Note: every value here is a machine-learned estimate of the named method's result; none was calculated or measured. Some random noise has been added.

For the work of separation after relaxation for the K(110)/rock salt-type TaN(110) stack with F impurities at 9.8e14 cm⁻² between the layers (remark: not checked against measurements), the ML-estimated DFT (r2SCAN) value is 1.0 J/m².
Question: For La2SiO5(-101) coated with Ag(111), with 1/3 ML of C at the boundary (remark: not checked against measurements), what is the relaxed separation work in ML-estimated DFT (r2SCAN)? Answer: about 0.01 J/m².
Based on ML-estimated DFT (r2SCAN), the segregation energy (negative when the best interface site is more stable than a site inside the semiconductor) for interstitial Na where HfGe2 (C49) meets Si(001) (remark: an idealized interface) is estimated at -1.2 eV.
The entry for a carbon-for-germanium substitution complexed with a germanium vacancy in zinc-blende Si₀.₅Ge₀.₅ (F-43m, No. 216, an ordered alloy) records the ML-estimated hybrid DFT (HSE06) binding energy E_b for neutral pair from neutral constituents (energy released on pairing) as 0.43 eV.
If ML-estimated hybrid DFT (HSE06) is used for the GeSe2V cluster in silicon (remark: all defects neutral), the resulting total cluster binding energy is 5.9 eV.
Modelling a missing Si atom adjacent to substitutional Ag on the Si site in zinc-blende Si<sub>0.5</sub>Ge<sub>0.5</sub> (compositionally ordered alloy) with ML-estimated hybrid DFT (HSE06), one finds that the binding energy for neutral defects (isolated defects minus complex) is about 1.8 eV.
As for the Cu-C pair (Cu_{Mo}–C_{i}) in 2H-molybdenum disulfide (P63/mmc), the pair binding energy (neutral defects, energy cost of separating the pair) with ML-estimated hybrid DFT (HSE06) comes out at 2.28 eV.
Within ML-estimated DFT (r2SCAN), the interface segregation energy (lowest-energy interface site minus semiconductor bulk site) for substitutional Bi at the boundary between Si(111) and a film of Y (remark: an idealized interface) comes to -2.4 eV.
With the ML-estimated DFT (r2SCAN) functional, the minimum segregation energy (interface minus semiconductor interior, at the most favourable site) for the V3Si/Si(110) interface with one Cu atom in an interstitial position (remark: an idealized interface) works out to -1.7 eV.
Here the relaxed work of separation (impurity left on the energetically preferred surface) for a layer of Ru(0001) on a substrate of baddeleyite-type HfO2(001) with N at 0.31 monolayer coverage sandwiched between them (remark: not checked against measurements) is given by ML-estimated DFT (r2SCAN) as about 1.08 J/m².
[ML-estimated DFT (r2SCAN)] The bulk-to-interface transfer energy (dopant energy at the best interface site minus that in the semiconductor) for the Hf interstitial at the SiGe(110) face beneath a layer of Ni2Si (remark: an idealized interface) is -2.65 eV.
We report the ML-estimated r²SCAN+rVV10 relaxed film-substrate work of separation for TiAl(101) on La2SiO5(-101) with H impurities at 9.7e14 cm⁻² trapped beneath the film (remark: this method failed a lab check: a work of adhesion's change between two substrates) as about 0.9 J/m².
The ML-estimated DFT (r2SCAN) prediction for the segregation energy per atom (most stable interface position minus a position inside the semiconductor) of C on a host lattice site where VGe2 meets Ge(110) (remark: an idealized interface) is -0.7 eV.
